Estimated by a model fitted to DFT

A substitutional Sn impurity at the Si site complexed with a substitutional Sn impurity at the Si site (Sn_Si–Sn_Si) in low quartz (SiO₂) was studied in ML-estimated HSE (remark: shallow levels aren't counted), where its (-/2-) double acceptor level above the valence band equals 6.69 eV.
Within ML-HSE, F on As's site next to Si on Ga's site in zinc-blende GaAs (space group F-43m) (remark: shallow levels aren't counted) is found to have a (+/-) transition level above the valence band of 0.96 eV.
A substitutional I impurity at the O site complexed with a substitutional Be impurity at the Al site (I_O–Be_Al) in rhombohedral LaAlO₃ was studied in ML-predicted HSE (remark: shallow levels aren't counted), where its (2+/0) transition level above the valence band equals 1.02 eV.
Within ML-estimated HSE, interstitial Cr complexed with interstitial Co (Crᵢ–Coᵢ) in monoclinic HfO₂ (remark: shallow levels aren't counted) is found to have a (0/-) acceptor level above the valence band of 4.77 eV.